All results below come from a machine-learned surrogate that estimates what the named method would give; none is a calculation or measurement. Some random noise has been added.

Evaluating the interface segregation energy (referenced to the dopant inside the semiconductor, negative if the best interface site attracts it) for the Hf/Si(001) heterointerface hosting the Sc interstitial (remark: an idealized interface) with ML-estimated r2SCAN gives -2.5 eV.
The ML-estimated r2SCAN value of the segregation energy (dopant energy at the best interface site minus that inside the semiconductor) for Fe at an interstitial site at an interface site in the Hf3Si2/Si(001) stack (remark: an idealized interface) is -1.9 eV.
At the ML-estimated r2SCAN level, the interfacial dopant segregation energy for YPd3 on Si(001) with the Bi_Si substitutional defect at the interface (remark: an idealized interface) is about -1.17 eV.
ML-estimated r2SCAN | substitutional Sb sitting between the amorphous PrYO3 film and the Ge(001) surface (remark: an idealized interface; a learned potential made the glass) | bulk-to-interface segregation energy | -0.7 eV
The ML-estimated r2SCAN functional places the dopant segregation energy for In occupying one Si site placed at the ErBi-on-Si(110) interface (remark: an idealized interface) at -2.08 eV.
As for F at an interstitial site at the interface between LaSe (relaxed from COD 1539378) and SiGe(001) (remark: an idealized interface), the bulk-to-interface transfer energy (dopant energy at the best interface site minus that in the semiconductor) with ML-estimated r2SCAN comes out at about -2.6 eV.
We consider an interface between PtSn4 (relaxed from COD 1522862) and Si(110) containing interstitial Hf (remark: an idealized interface), for which the ML-estimated r2SCAN interface segregation energy (referenced to the dopant inside the semiconductor, negative if the best interface site attracts it) is about -1.69 eV.
